Learned estimates of DFT results for materials that may not exist (not simulated directly)

β-Ga₂O₃/β-AlGaO₃ heterojunction (substrate: β-Al₁.₂₅Ga₀.₇₅O₃(010)) by an ML model of a dielectric-dependent hybrid+SOC (remark: this method failed a lab check) -> electron barrier from the first layer into the second 1.18 eV